Task: estimate the ML-r2SCAN result for H(111) (space group Fd-3m, no. 227).
Answer: predicted surface band gap 5.58 eV

Q: What does ML-HSE06 + SOC give for the junction between AlGaAs (75% Al) and AlAs on In0.9375Ga0.0625P(001)?
A: The predicted band gap of Al0.75Ga0.25As is 1.64 eV.

Q: What does ML-r2SCAN give for Ca3CdN (space group Pm-3m, no. 221)?
A: The ε2 at 0.75 eV excluding the intraband (Drude) term is 12.3.

Task: estimate the ML-r2SCAN result for SrZnTe2O7 (space group Ama2, no. 40) (300 K).
Answer: lattice thermal conductivity along the c axis 3.8 W/m·K

Q: What does ML-r2SCAN give for BaAgScS3 (space group P21/m)?
A: The highest zone-center longitudinal optical phonon frequency is 337 1/cm.

Q: What does ML-r2SCAN+rVV10 give for the spinel-type MgGa2O4(001)–Cu3Au(111) interface (remark: this method failed a lab check)?
A: The Young's contact angle is 120 °.

Q: What does ML-r2SCAN give for Ru2NiB2 (space group Cmmm, no. 65)?
A: The reflectance at 550 nm is 58.5 %.

Task: estimate the ML-r2SCAN+U result for SrV2Ni2N2O13 (space group P2_1, no. 4).
Answer: lowest energy among non-FM spin configurations, referenced to FM -3 meV per magnetic atom